Note: every value here is a machine-learned estimate of the named method's result; none was calculated or measured. Some random noise has been added.

For the binding energy of the added interstitial for the Cu_i defect bound to the GeV complex in Si (remark: all defects neutral), the ML-HSE06 value is about 4.2 eV.
ML-HSE06 binding energy (cost of moving the two defects far apart, all species neutral) for Pd occupying one Ge site and one Co atom in an interstitial position in adjacent positions in the germanium lattice: about 1.2 eV.
ML-r2SCAN predicts the segregation energy per dopant atom for the Na_i defect at the interface between amorphous La2O3 and Si(001) (remark: an idealized interface; a learned potential made the glass) to be -2.6 eV.
Here the dopant segregation energy (best interface site relative to the semiconductor interior, negative if the interface is preferred) for substitutional Sn on the Ge site located at the Ge(110)/ZrRh3 (relaxed from COD 1539035) boundary (remark: an idealized interface) is given by ML-r2SCAN as -0.3 eV.
Evaluating the segregation energy per dopant atom for substitutional B where Zr5Si3 meets Si(111) (remark: an idealized interface) with ML-r2SCAN gives about -0.62 eV.
The ML-r2SCAN+rVV10 prediction for the separation energy per unit area (after relaxation, impurity kept on the side that minimizes the energy) of the Sn(100)/ε-TaN-type TaN(10-11) interface with O at an areal density of 9.9 nm^-2 (remark: this method has passed no lab check, and failed one on pairs that react) is 0.5 J/m2.
The entry for a defect pair in LaAlO3 with one Sb atom in place of a host O atom next to Pt at an interstitial site records the ML-HSE06 pair dissociation energy (energy needed to split the neutral pair into isolated neutral defects) as about 4.08 eV.
Question: For Fe(110) on La-ended La2SiO5(010) (X1 oxyorthosilicate structure) with 6.5 atoms/nm² of H trapped beneath the film (remark: this method failed a lab check: a work of adhesion's change between two substrates), what is the work of separation after relaxation in ML-r2SCAN+rVV10? Answer: about 1.1 J/m2.
Question: For one Se atom in place of a host Ge atom with a single Cu interstitial as its nearest neighbour in germanium, what is the neutral-pair binding energy in ML-HSE06? Answer: about 0.3 eV.
The work of separation after relaxation for the Tl(0001)/KBr(001) (rock salt structure) boundary decorated with 8.6e14 Mg atoms per square centimetre (remark: not checked against measurements), according to ML-r2SCAN, is 0.28 J/m².
